Machine-learning estimates, not calculations

WSi$_{2}$ (110) [I4/mmm] covered by ThIr$_{5}$ (11$\bar{2}$1) [P6/mmm]; estimated r2SCAN+rVV10; work of separation (WoS) 4.5 J/m²
Ba$_{2}$PdF$_{6}$ (100) [Cmce] covered by LiI (100) [Fm$\bar{3}$m]; estimated r2SCAN+rVV10; work of separation (WoS) 0.92 J/m²
Y$_{2}$O$_{3}$ (110) [Ia$\bar{3}$] covered by Ti$_{5}$Si$_{3}$ (10$\bar{1}$0) [P6$_{3}$/mcm]; estimated r2SCAN+rVV10 (remark: this method failed a lab check: work of separation); work of separation (WoS) 2.22 J/m²
TiS$_{3}$ (001) [P2$_{1}$/m] covered by CdS (110) [F$\bar{4}$3m]; estimated r2SCAN+rVV10; work of separation (WoS) 0.27 J/m²
PdCoO$_{2}$ (01$\bar{1}$5) [R$\bar{3}$m] covered by MoO$_{2}$ (001) [P4$_{2}$/mnm]; estimated r2SCAN+rVV10; work of separation (WoS) 2.02 J/m²
Mg$_{2}$NF (001) [I4$_{1}$/amd] covered by Li (110) [Im$\bar{3}$m]; estimated r2SCAN+rVV10 (remark: this method failed a lab check: work of separation); work of separation (WoS) 0.94 J/m²
As (0001) [R$\bar{3}$m] covered by LaGa$_{2}$ (0001) [P6/mmm]; estimated r2SCAN+rVV10; work of separation (WoS) 1.92 J/m²
YPt$_{2}$ (110) [Fd$\bar{3}$m] covered by FeRh (100) [Pm$\bar{3}$m]; estimated r2SCAN+rVV10; work of separation (WoS) 3.56 J/m²
Fddd TiGe2(001) on Fm-3m ScSb(100); estimated r2SCAN+rVV10; work of separation (WoS) 1.52 J/m²
V$_{5}$Si$_{3}$ (110) [I4/mcm] covered by Nb (100) [Im$\bar{3}$m]; estimated r2SCAN+rVV10; work of separation (WoS) 4.64 J/m²
R-3m RbTmS2(0001) on P-3m1 CaI2(0001); estimated r2SCAN+rVV10; work of separation (WoS) 0.15 J/m²
P63/mmc MgMoN2(10-12) on Fd-3m MgAl2O4(100); estimated r2SCAN+rVV10; work of separation (WoS) 1.93 J/m²
Au(111) on HfSi(111) (FeB structure); estimated r2SCAN+rVV10 (remark: this method has passed no lab check, and failed one on pairs that react); interfacial cleavage energy 2.78 J/m²
SrO (100) [Fm$\bar{3}$m] covered by Mo$_{5}$Si$_{3}$ (110) [I4/mcm]; estimated r2SCAN+rVV10 (remark: this method failed a lab check: work of separation); work of separation (WoS) 1.09 J/m²
TbTe (100) [Fm$\bar{3}$m] covered by NbGa$_{3}$ (001) [I4/mmm]; estimated r2SCAN+rVV10; work of separation (WoS) 1.58 J/m²
Mo (110) [Im$\bar{3}$m] covered by CaTi$_{2}$O$_{4}$ (021) [Cmcm]; estimated r2SCAN+rVV10; work of separation (WoS) 3.66 J/m²
TiB (001) [Pnma] covered by TiH$_{2}$ (101) [I4/mmm]; estimated r2SCAN+rVV10; work of separation (WoS) 3.26 J/m²
P63/mmc PtSb(10-10) on R-3m CdCl2(0001); estimated r2SCAN+rVV10 (remark: this method failed a lab check: work of separation); work of separation (WoS) 0.2 J/m²
CoAl (110) on WSi$_{2}$ (110); estimated r2SCAN+rVV10 (remark: this method has passed no lab check, and failed one on pairs that react); interfacial cleavage energy 4.11 J/m²
SrMg$_{2}$N$_{2}$ (0001) [P$\bar{3}$m1] covered by Li$_{2}$S (111) [Fm$\bar{3}$m]; estimated r2SCAN+rVV10; work of separation (WoS) 0.64 J/m²
InI (111) [Cmcm] covered by PbTe (110) [Fm$\bar{3}$m]; estimated r2SCAN+rVV10; work of separation (WoS) 0.38 J/m²
Cu$_{3}$Au (110) [Pm$\bar{3}$m] covered by Ti$_{3}$AlN (100) [Pm$\bar{3}$m]; estimated r2SCAN+rVV10; work of separation (WoS) 3.08 J/m²
BaHBr (001) [P4/nmm] covered by MgTe$_{2}$ (100) [Pa$\bar{3}$]; estimated r2SCAN+rVV10; work of separation (WoS) 0.21 J/m²
La$_{2}$SiO$_{5}$ (100) [P2$_{1}$/c] covered by Cs$_{2}$ZrCl$_{6}$ (110) [Fm$\bar{3}$m]; estimated r2SCAN+rVV10; work of separation (WoS) 0.35 J/m²
LaSe (100) [Fm$\bar{3}$m] covered by CrB (111) [Cmcm]; estimated r2SCAN+rVV10; work of separation (WoS) 1.99 J/m²
Nb$_{3}$B$_{2}$ (111) [P4/mbm] covered by YGe (111) [Cmcm]; estimated r2SCAN+rVV10; work of separation (WoS) 3.05 J/m²
Sb (0001) on BaO (001); estimated r2SCAN+rVV10 (remark: this method failed a lab check: a work of adhesion's change between two substrates); interfacial cleavage energy 0.37 J/m²
ThTe (110) [Pm$\bar{3}$m] covered by V$_{3}$Si (100) [Pm$\bar{3}$n]; estimated r2SCAN+rVV10; work of separation (WoS) 2.41 J/m²
Ce(001) on SiO2(001) (α-cristobalite structure); estimated r2SCAN+rVV10 (remark: this method failed a lab check: a work of adhesion's change between two substrates); interfacial cleavage energy 2.88 J/m²
AgInO$_{2}$ (01$\bar{1}$2) [R$\bar{3}$m] covered by SnO$_{2}$ (100) [P4$_{2}$/mnm]; estimated r2SCAN+rVV10; work of separation (WoS) 1.29 J/m²
ZnRh$_{2}$O$_{4}$ (100) [Fd$\bar{3}$m] covered by CaHBr (001) [P4/nmm]; estimated r2SCAN+rVV10; work of separation (WoS) 0.46 J/m²
Mo (111) [Im$\bar{3}$m] covered by HfMo$_{2}$ (111) [Fd$\bar{3}$m]; estimated r2SCAN+rVV10; work of separation (WoS) 5.38 J/m²